Surrogate-model predictions

crystal	symmetry	case	theory	result
o-hafnium dioxide	Pca2₁, no. 29	carbon at the hafnium position complexed with silicon at the hafnium position (CHf–SiHf)	ML-estimated hybrid DFT (HSE06)	binding energy (C_Hf⁺¹ + Si_Hf⁰ ⇌ (C_Hf-Si_Hf)⁺¹, positive = bound) 1.33 eV
4H-silicon carbide	-	silicon vacancy complexed with an interstitial manganese atom (V_Si–Mnᵢ)	ML-hybrid DFT (HSE06)	binding energy (V_Si⁻¹ + Mnᵢ⁰ ⇌ (V_Si-Mnᵢ)⁻¹, positive = bound) 4.69 eV